Estimates for ideal, clean interfaces

According to estimated r2SCAN+rVV10, I4/mmm TiGa₃(001)/P-62m tantalum nitride (10-11) has a work of separation of 3.3 J/m². At the estimated r2SCAN+rVV10 level, Pm-3m TmMg(100)/Fm-3m zirconia(110) (remark: this method failed a lab check: work of separation) shows a work of separation of 2.1 J/m². According to estimated r2SCAN+rVV10, R-3c NaNO3(10-11) on P63mc GaN(11-20) has a work of separation of 0.6 J/m². According to estimated r2SCAN+rVV10, I-43d yttrium sesquicarbide (100)/Pm-3m scandium fluoride (100) (remark: this method failed a lab check: work of separation) has a work of separation of 1.6 J/m². According to estimated r2SCAN+rVV10, Fm-3m copper(111)/F-43m beryllium sulfide (100) (remark: this method failed a lab check: work of separation) has a work of separation of 1.3 J/m². At the estimated r2SCAN+rVV10 level, Fm-3m copper(100)/P2/c yttrium tantalate (001) (remark: this method failed a lab check: work of separation) shows a work of separation of 0.9 J/m². At the estimated r2SCAN+rVV10 level, P-3m1 platinum ditelluride (0001)/Fm-3m lead fluoride (111) (remark: this method failed a lab check: work of separation) shows a work of separation of 0.4 J/m². According to estimated r2SCAN+rVV10, P-62m palladium silicide (11-21)/Pm-3m LiTl(111) has a work of separation of 1.8 J/m².